Output of a DFT surrogate (not calculations).

Within ML-DFT-r2SCAN, Te₃RuPt₂O₁₂ in I4/mmm, tetragonal (remark: without LO-TO splitting) is found to have an ω_max(Γ) of 730 cm⁻¹.

FeH₁₄N₂Cl₄O₄ in P1̄, triclinic was studied in ML-r²SCAN+rVV10 (remark: without LO-TO splitting), where its ω_max(Γ) equals 3775 cm⁻¹.

WO(PO₄) in Pna2₁, orthorhombic was studied in ML-r²SCAN+U (remark: without LO-TO splitting), where its ω_max(Γ) equals 1209 cm⁻¹.

Ca₇Mg₂Ti₂Be₂N₁₀ in C2/c, monoclinic was studied in ML-DFT-r2SCAN (remark: without LO-TO splitting), where its ω_max(Γ) equals 908 cm⁻¹.

Within ML-r²SCAN+rVV10, CaZnSe₂ in Pmn2₁, orthorhombic (remark: without LO-TO splitting) is found to have an ω_max(Γ) of 260 cm⁻¹.

BaGe₄O₈ in C2/m, monoclinic was studied in ML-r²SCAN+U (remark: without LO-TO splitting), where its ω_max(Γ) equals 809 cm⁻¹.

Within ML-DFT-r2SCAN, AlBSb2 in P2 (remark: without LO-TO splitting) is found to have an ω_max(Γ) of 655 cm⁻¹.

PtGe2 in P6222 was studied in ML-DFT-r2SCAN (remark: without LO-TO splitting), where its ω_max(Γ) equals 214 cm⁻¹.

CuB₂Te₄O₁₆ in P1̄, triclinic was studied in ML-DFT-r2SCAN (remark: without LO-TO splitting), where its ω_max(Γ) equals 1060 cm⁻¹.

Within ML-DFT-r2SCAN, ordered Mn₃Ge₀.₅Si₀.₅ in R3̄, rhombohedral (remark: without LO-TO splitting) is found to have an ω_max(Γ) of 322 cm⁻¹.

Within ML-DFT-r2SCAN, BaPoO₃ in Imma, orthorhombic (remark: without LO-TO splitting) is found to have an ω_max(Γ) of 565 cm⁻¹.

Within ML-r²SCAN+rVV10, MgSO₂ in P1̄, triclinic (remark: without LO-TO splitting) is found to have an ω_max(Γ) of 965 cm⁻¹.

Within ML-DFT-r2SCAN, tau-Zr(HPO₄)₂ (remark: without LO-TO splitting) is found to have an ω_max(Γ) of 3504 cm⁻¹.

Ba7LiSi9P17 in I-42d was studied in ML-DFT-r2SCAN (remark: without LO-TO splitting), where its ω_max(Γ) equals 513 cm⁻¹.

Within ML-r²SCAN+rVV10, C₂₄H₁₆Br₄Cu₂FeN₈ in P1̄, triclinic (remark: without LO-TO splitting) is found to have an ω_max(Γ) of 3282 cm⁻¹.

Within ML-DFT-r2SCAN, U₂AlC₂ in I4/mmm, tetragonal (remark: without LO-TO splitting) is found to have an ω_max(Γ) of 651 cm⁻¹.

Within ML-DFT-r2SCAN, SrGaRh in P6₃/mmc, hexagonal (remark: without LO-TO splitting) is found to have an ω_max(Γ) of 213 cm⁻¹.

Within ML-r²SCANh, Sr7MgIn16Se32 in R-3m (remark: without LO-TO splitting) is found to have an ω_max(Γ) of 250 cm⁻¹.

Within ML-DFT-r2SCAN, Na7SrAl8O15N in P1 (remark: without LO-TO splitting) is found to have an ω_max(Γ) of 923 cm⁻¹.

Within ML-DFT-r2SCAN, ordered Hg₀.₅Cd₀.₅P₂ in Pc, monoclinic (remark: without LO-TO splitting) is found to have an ω_max(Γ) of 456 cm⁻¹.

BaSc₂F₈ in C2/m, monoclinic was studied in ML-DFT-r2SCAN (remark: without LO-TO splitting), where its ω_max(Γ) equals 510 cm⁻¹.

KNaReH₉ in Pnma, orthorhombic was studied in ML-DFT-r2SCAN (remark: without LO-TO splitting), where its ω_max(Γ) equals 2122 cm⁻¹.

Within ML-DFT-r2SCAN, Mn21Ge2Te6 in Fm-3m (remark: without LO-TO splitting) is found to have an ω_max(Γ) of 267 cm⁻¹.

Within ML-DFT-r2SCAN, CaGaIrO₆ in P3̄1c, trigonal (remark: without LO-TO splitting) is found to have an ω_max(Γ) of 726 cm⁻¹.

NaCa(SO₄)F in P1, triclinic was studied in ML-DFT-r2SCAN (remark: without LO-TO splitting), where its ω_max(Γ) equals 1150 cm⁻¹.

Ca2(AsO4)I in P-6m2 was studied in ML-DFT-r2SCAN (remark: without LO-TO splitting), where its ω_max(Γ) equals 866 cm⁻¹.

Sr₁₁Zn₉O₂₀ in Ccce, orthorhombic was studied in ML-r²SCAN+U (remark: without LO-TO splitting), where its ω_max(Γ) equals 642 cm⁻¹.

Rb₂Sr₂(CO₃)₃ in I2₁3, cubic was studied in ML-DFT-r2SCAN (remark: without LO-TO splitting), where its ω_max(Γ) equals 1493 cm⁻¹.

ordered Rb₀.₅Li₀.₅I in Cmcm, orthorhombic was studied in ML-r²SCAN+rVV10 (remark: without LO-TO splitting), where its ω_max(Γ) equals 323 cm⁻¹.

Within ML-r²SCANh, TlFePbAs₂S₅ in P1̄, triclinic (remark: without LO-TO splitting) is found to have an ω_max(Γ) of 403 cm⁻¹.

Within ML-DFT-r2SCAN, MoMn₂P₁₂ in C2/c, monoclinic (remark: without LO-TO splitting) is found to have an ω_max(Γ) of 520 cm⁻¹.

Within ML-DFT-r2SCAN, KSc4O5(OH)3 in R3m (remark: without LO-TO splitting) is found to have an ω_max(Γ) of 3087 cm⁻¹.